Estimates, from a fitted model

# ML-estimated T_m [kelvin]; ML-estimated bulk modulus [GPa]; ML-estimated volume per atom V₀ [Å^3]; ML-estimated formation enthalpy [eV per atom]; ML-estimated Debye characteristic temperature [K]
Cs2PdS3I = 847 14 34.5 -0.94 135
Te5Sn3 = 808 30 31.5 -0.24 147
CdH6C4N8 (I41/a, #88) = 496 17 11.05 0.04 278
TeCl2 = 481 15 29.7 -0.51 148
Rb3CeI6 = 875 11 49.2 -1.72 108
VMnP = 1832 150 12.32 -0.75 518
AlBr2 = 498 10 32.7 -1.21 130
NiLiI3 = 801 18 29.2 -0.70 140
MnAg2GeS4 = 1111 59 22.0 -0.51 229
BaSi4 (I4/mmm, #139) = 1324 56 21.8 -0.28 381
Tl0.4Cs0.6Br = 722 13 40.2 -1.58 107
Si3Ni7 = 1439 200 10.97 -0.47 438
ZnBC12Br2N5 = 721 16 17.04 0.21 238
BaCdSiS4 = 1387 38 25.3 -1.38 240
Si2Ni2H2S7 = 1002 31 17.83 -0.58 309
Cu2RbBr3 = 608 16 28.4 -1.04 138